Machine-learning estimates, not calculations

film of Cu3Au-type VIr3(100) on tetragonal Cr5B3(101) | estimated r2SCAN+rVV10 | ideal work of separation (W_sep): 6.35 J/m^2
P63/m PrBr3(10-10) on Fm-3m Be2C(111) | estimated r2SCAN+rVV10 | ideal work of separation (W_sep): 0.24 J/m^2
B-ended molybdenum diboride (0001)/silver(001) interface | estimated r2SCAN+rVV10 (remark: this method has passed no lab check, and failed one on pairs that react) | separation work: 2.25 J/m^2
film of cubic silicon(100) on cubic antiperovskite Na3OCl(100) | estimated r2SCAN+rVV10 | ideal work of separation (W_sep): 1.83 J/m^2
P63/mmc Mg(0001) on C2/m In2Ge2O7(110) | estimated r2SCAN+rVV10 (remark: this method failed a lab check: work of separation) | ideal work of separation (W_sep): 2.07 J/m^2
Pm-3m PrCd(110) on Fm-3m RaF2(111) | estimated r2SCAN+rVV10 (remark: this method failed a lab check: work of separation) | ideal work of separation (W_sep): 0.75 J/m^2
I4/mcm CoSn2(101) on P63/mmc Dy(10-11) | estimated r2SCAN+rVV10 | ideal work of separation (W_sep): 2.42 J/m^2
Re-ended rhenium diboride (0001)/hafnium(0001) interface | estimated r2SCAN+rVV10 (remark: this method has passed no lab check, and failed one on pairs that react) | separation work: 5.08 J/m^2
film of hexagonal thulium(0001) on tetragonal rubidium azide (100) | estimated r2SCAN+rVV10 (remark: this method failed a lab check: work of separation) | ideal work of separation (W_sep): 1.39 J/m^2
film of body-centered cubic niobium(100) on orthorhombic platinum tetrafluoride (010) | estimated r2SCAN+rVV10 (remark: this method failed a lab check: work of separation) | ideal work of separation (W_sep): 6.05 J/m^2
film of tetragonal iron platinum (101) on delafossite PtCoO2(0001) | estimated r2SCAN+rVV10 | ideal work of separation (W_sep): 4.94 J/m^2
film of hexagonal magnesium(10-11) on trigonal CuScS2(11-20) | estimated r2SCAN+rVV10 (remark: this method failed a lab check: work of separation) | ideal work of separation (W_sep): 1.06 J/m^2
film of tetragonal TaRu(110) on corundum-type chromia(0001) | estimated r2SCAN+rVV10 (remark: this method failed a lab check: work of separation) | ideal work of separation (W_sep): 3.24 J/m^2
film of hexagonal zinc(0001) on t-ZrO2(100) | estimated r2SCAN+rVV10 (remark: this method failed a lab check: work of separation) | ideal work of separation (W_sep): 0.84 J/m^2
film of hexagonal cobalt(10-10) on CsCl-type TiRe(110) | estimated r2SCAN+rVV10 | ideal work of separation (W_sep): 4.78 J/m^2
diamond-type carbon(110)/potassium(110) interface | estimated r2SCAN+rVV10 (remark: this method failed its lab check) | separation work: 1.35 J/m^2
film of trigonal zirconium ditelluride (0001) on C54 RuAl2(001) | estimated r2SCAN+rVV10 (remark: this method failed a lab check: work of separation) | ideal work of separation (W_sep): 0.8 J/m^2
film of tetragonal titanium aluminide (101) on orthorhombic lanthanum borate (100) | estimated r2SCAN+rVV10 (remark: this method failed a lab check: work of separation) | ideal work of separation (W_sep): 1.52 J/m^2
film of orthorhombic nickel monosilicide (001) on tetragonal Sr4As2O(101) | estimated r2SCAN+rVV10 (remark: this method failed a lab check: work of separation) | ideal work of separation (W_sep): 1.31 J/m^2
P4/mcc NbTe4(100) on Fm-3m PtSn2(110) | estimated r2SCAN+rVV10 | ideal work of separation (W_sep): 0.62 J/m^2
film of tetragonal Ta4N5(001) on wurtz-stannite AgCd2GaS4(100) | estimated r2SCAN+rVV10 (remark: this method failed a lab check: work of separation) | ideal work of separation (W_sep): 1.32 J/m^2
film of monoclinic zirconium tritelluride (10-1) on rhombohedral thorium(IV) nitride (01-15) | estimated r2SCAN+rVV10 (remark: this method failed a lab check: work of separation) | ideal work of separation (W_sep): 1.19 J/m^2
Pbcn FeAl3Si2(110) on P63/mmc Lu(10-11) | estimated r2SCAN+rVV10 | ideal work of separation (W_sep): 3.02 J/m^2
Fm-3m HoTe(100) on Pm-3m ZrRu(100) | estimated r2SCAN+rVV10 | ideal work of separation (W_sep): 2.6 J/m^2
film of face-centered cubic platinum(111) on titanium disilicide (111) [Fddd] | estimated r2SCAN+rVV10 | ideal work of separation (W_sep): 4.14 J/m^2
film of orthorhombic SrSn(111) on rhombohedral SmSI(0001) | estimated r2SCAN+rVV10 (remark: this method failed a lab check: work of separation) | ideal work of separation (W_sep): 0.44 J/m^2
Cmce Ga(001) on Fd-3m Ge(110) | estimated r2SCAN+rVV10 (remark: this method failed a lab check: work of separation) | ideal work of separation (W_sep): 1.46 J/m^2
Pnma Ni2Si(100) on P42/n Nb3Si(100) | estimated r2SCAN+rVV10 | ideal work of separation (W_sep): 4.44 J/m^2
Zr(0001) on MoSi-ended Mo3Si(001) (A15 structure) | estimated r2SCAN+rVV10 (remark: this method has passed no lab check, and failed one on pairs that react) | separation work: 4.01 J/m^2
film of cubic ZrMo2(111) on rhombohedral Ba2PCl(0001) | estimated r2SCAN+rVV10 (remark: this method failed a lab check: work of separation) | ideal work of separation (W_sep): 1.01 J/m^2
Fm-3m Ag(100) on C2/c LiTa3O8(110) | estimated r2SCAN+rVV10 (remark: this method failed a lab check: work of separation) | ideal work of separation (W_sep): 0.57 J/m^2
film of tetragonal tantalum arsenide (103) on cubic silver bromide (100) | estimated r2SCAN+rVV10 (remark: this method failed a lab check: work of separation) | ideal work of separation (W_sep): 0.75 J/m^2